Estimates for ideal, clean interfaces

Im-3m Li(111) on P63/mmc MoSe2(0001) by surrogate r2SCAN+rVV10 (remark: this method failed a lab check: work of separation) -> work of separation 0.92 J/m²
CuAl$_2$(110) [I4/mcm] on a Cs(111) [Im$\bar{3}$m] substrate by surrogate r2SCAN+rVV10 -> work of separation 0.88 J/m²